Machine-learning estimates, not calculations

| Crystal | Case | Method | Result |
|---|---|---|---|
| 2H-WSe2 | Co_i defect as a nearest neighbour of Si occupying one W site | ML-predicted HSE06 | binding energy (positive if they attract) (between neutral defects) 1.56 eV |
| Si | oxygen at a substitutional site adjacent to a vanadium interstitial | ML-DFT-HSE06 | binding energy (positive if they attract) (O_Si(-1) + vanadium_i(0) → O_Si–vanadium_i(-1)) 2.31 eV |